| Formula | Method | Remark | Formation energy per atom (E_form) [eV/atom] |
|---|---|---|---|
| amorphous bismuth silicon titanium oxide (Si/(Bi+Si+Ti) = 0.18, Ti/(Bi+Si+Ti) = 0.1) | ML-r2SCAN+rVV10 | a learned potential made the glass | -1.88 |